Machine-learning estimates for real and hypothetical materials (not first-principles results)

CdS–In0.625Al0.375As0.75Sb0.25 heterointerface grown on InP(110)
functional: ML-HSE06 with spin–orbit coupling
remark: this method failed a lab check
CBO (In0.625Al0.375As0.75Sb0.25 relative to CdS): 0.46 eV

Sm3Zn2Rh4 (space group C2/m), (40-1) surface
functional: ML-r2SCAN+rVV10
γ_surf: 1.54 J m⁻²

silicon-antimony-selenium-sulfur glass (31 at.% Si, 12 at.% Sb, 38 at.% Se and 19 at.% S)
functional: ML-r2SCAN with HSE06's shift
remark: a learned potential made the glass; this method failed a lab check
predicted Tauc bandgap Eg: 1.75 eV

BaZrO3–Ba0.5Ca0.5Zr0.25Hf0.75O3 heterointerface grown on LaInO3(001)
functional: an ML model of a dielectric-dependent hybrid with spin–orbit coupling
remark: this method failed a lab check
VBO (BaZrO3 relative to Ba0.5Ca0.5Zr0.25Hf0.75O3): 0.09 eV